Estimated by a model fitted to DFT

| Compound | System | Functional | Remark | Transition level above valence band (-1/-2) [eV] |
|---|---|---|---|---|
| bixbyite Sc2O3 | Cl_i-F_i complex | ML-estimated HSE06 | shallow levels aren't counted | 4.17 |